WMoSn4 (I4/mcm)
functional: ML-DFT-r2SCAN
Poisson ratio: 0.258